# Surrogate-model predictions for real and hypothetical materials (not simulated directly)

trimolybdenum silicide/gallium nitride (000-1) metal-semiconductor junction by ML-r2SCAN with HSE06 band edges (remark: this method failed a lab check) -> Schottky barrier to the conduction band 0.58 eV
(10-1) monoclinic Ba1 Ge1 O3 surface (#15) by ML-r2SCAN -> IP 6.24 eV
tetragonal Mo3 Si2 (#127), neutral Si vacancy (VSi), under silicon-rich conditions by ML-r2SCAN -> defect formation energy 1.77 eV
cubic Cd1 Co1 Zr4 (#216) by ML-r2SCAN -> ΔHf -0.13 eV per atom
MgAl2C2(0001)/yttrium phosphate (100) by ML-r2SCAN+rVV10 with HSE06 band edges -> valence band offset of MgAl2C2 with respect to YPO4 4.61 eV
TiLa–alumina interface by ML-r2SCAN (remark: a learned potential made the glass) -> unrelaxed work of separation 3.03 J m⁻²
NaSbTe2 (R-3m), (01-15) surface by ML-r2SCAN+rVV10 -> IP 4.70 eV
monoclinic Cd1 O7 Rb2 V2 (#14), Cd–Rb antisite pair, charge: 0 by ML-r2SCAN -> site-exchange energy for two neighboring atoms 1.72 eV
gadolinium niobate (010)/cadmium diphosphide (100) by ML-r2SCAN+rVV10 with HSE06 band edges (remark: 4f levels left out) -> valence band offset of GdNbO4 with respect to CdP2 -3.46 eV
Zr4Co2AsP (Pm) by ML-r2SCAN+rVV10 -> plasma energy ħω_p 2.28 eV
single-layer molybdenum ditelluride/vanadium disulfide by ML-r2SCAN+rVV10 -> unrelaxed work of separation W_sep 0.35 J m⁻²
(0001) rhombohedral C1 Cu14 Te13 surface (#146) by an ML model of the study of adsorption in HSE06 (starting from r2SCAN's structures) -> ΔE_ads(CO) at the HSE06 level -0.53 eV
interface of Ca0.5Sr0.5HfO3 with Pb0.5Ba0.5TiO3 grown on SrTiO3(001) by an ML model of a dielectric-dependent hybrid + spin-orbit coupling (remark: this method failed a lab check) -> valence band offset of Sr0.5Ca0.5HfO3 with respect to Ba0.5Pb0.5TiO3 -1.44 eV
(112) orthorhombic O4 Sb1 Tl1 surface (#63) by ML-r2SCAN+rVV10 -> IP 7.51 eV
In0.125Al0.125Ga0.75N/Al0.125Ga0.875N on AlN(0001) by ML-HSE06 + spin-orbit coupling (remark: this method failed a lab check) -> valence band offset of In0.125Al0.125Ga0.75N with respect to Al0.125Ga0.875N 0.22 eV
Os3Tl on amorphous ZrO2 by ML-r2SCAN (remark: a learned potential made the glass; this method failed a lab check) -> WF_eff 4.27 eV
amorphous S43Se57 by ML-HSE06 (remark: a learned potential made the glass) -> estimated electronic band gap ignoring tail states 2.61 eV
monoclinic Cr1 S3 (#11) by ML-optB86b-vdW -> ΔHf -0.43 eV per atom
amorphous TaAlON (19.6 at.% Ta, 17.4 at.% Al, 39.1 at.% O and 24 at.% N) by ML-r2SCAN+rVV10 (remark: a learned potential made the glass) -> formation energy relative to the pure elements -2.37 eV per atom
tetragonal Ca1 In2 O4 (#91) by ML-r2SCAN -> static k value 10.2
LiCoCu2 (P-6m2) by ML-r2SCAN -> electrical resistivity at 300 K 7.4 μΩ·cm
trigonal Ir1 K4 O8 (#152) by ML-r2SCAN -> B0 31.0 GPa
amorphous Zn-Ga-O (cation ratio Zn:Ga = 85:15) by ML-r2SCAN+rVV10 (remark: a learned potential made the glass) -> dens. 5.43 g cm⁻³
trigonal Mo1 S1 Se1 (#164), F-on-S substitution (FS) by ML-r2SCAN+rVV10 with HSE06 band edges (remark: further charges may be stable) -> charge-state transition level (+/0) referenced to the VBM 0.46 eV